These calculated values have been blurred a little, so none is exact

{"formula": "4H-silicon carbide", "case": "magnesium at the silicon position paired with vanadium at the silicon position", "xc": "approximate HSE06 hybrid DFT", "charge-state transition level (0/1−) referenced to the VBM [eV]": 0.8}
{"formula": "beryllium oxide (BeO)", "sg": "P63mc", "case": "lanthanum diffusing interstitially, wurtzite, +3 charge state", "xc": "approximate r2SCAN meta-GGA", "Em (3D) [eV]": 2.87}
{"formula": "carbon (C)", "sg": "Fd-3m", "case": "silver diffusing interstitially, diamond-cubic, neutral, unpaired electrons: 3", "xc": "approximate r2SCAN meta-GGA", "remark": "If the spin changes on the way, to 1 unpaired electrons, the barrier in r2SCAN could be as low as 4.51 eV; If the spin changes on the way, to 1 unpaired electrons, the barrier in HSE06 could be as low as 4.36 eV", "Em (3D) [eV]": 6.57}
{"formula": "HZO (HfZrO4)", "sg": "Pc", "case": "nitrogen–tantalum complex (N_O–Ta_Hf), an ordered alloy", "xc": "approximate HSE06 hybrid DFT", "charge-state transition level (4+/3+) referenced to the VBM [eV]": 1.38}
{"formula": "h-boron nitride", "case": "nitrogen–hydrogen complex (N_B–H_i)", "xc": "approximate HSE06 hybrid DFT", "remark": "at or just beyond a band edge in HSE06", "charge-state transition level (2+/1+) referenced to the VBM [eV]": -0.6}
{"formula": "2H-aluminum nitride", "case": "gallium–nitrogen complex (Ga_Al–N_i)", "xc": "approximate HSE06 hybrid DFT", "E_bind (Ga_Al⁰ + N_i³⁺ → (Ga_Al-N_i)³⁺, positive means attraction) [eV]": 0.68}
{"formula": "alpha-Al2O3", "sg": "R-3c", "case": "N on O's site next to a vacancy of Al", "xc": "approximate HSE06 hybrid DFT", "remark": "N_O–v_Al can rearrange into a lower defect", "charge-state transition level (0/1−) referenced to the VBM [eV]": 2.54}
{"formula": "m-hafnium oxide", "case": "zirconium–fluorine complex (Zr_Hf–F_i)", "xc": "approximate HSE06 hybrid DFT", "remark": "the host may rearrange around Zr_Hf–F_i(0); Zr_Hf–F_i can rearrange into a lower defect", "charge-state transition level (0/1−) referenced to the VBM [eV]": 1.04}
{"formula": "titanium dioxide (TiO2)", "sg": "I41/amd", "case": "phosphorus diffusing interstitially, anatase, +5 charge state", "xc": "approximate HSE06 hybrid DFT", "Em (3D) [eV]": 2.58}
{"formula": "ZB indium phosphide", "case": "silicon–vacancy complex (Si_In–Va_In)", "xc": "approximate HSE06 hybrid DFT", "remark": "Si_In–v_In can rearrange into a lower defect; v_In can rearrange into a lower defect", "E_bind (Si_In¹⁺ + Va_In³⁻ → (Si_In-Va_In)²⁻, positive means attraction) [eV]": 1.29}
{"formula": "calcium fluoride (CaF2)", "sg": "Fm-3m", "case": "boron diffusing interstitially, fluorite-type, -1 charge state, unpaired electrons: 2", "xc": "approximate r2SCAN meta-GGA", "Em (3D) [eV]": 1.17}
{"formula": "m-zirconia", "case": "carbon–carbon complex (C_O–C_O)", "xc": "approximate HSE06 hybrid DFT", "remark": "C_O–C_O(+8) has rearranged away from the named sites; C_O–C_O(+8) may not be converged; C_O–C_O(+6) may not be converged; a level of C_O–C_O may be missing", "charge-state transition level (8+/6+) under the CBM [eV]": 3.67}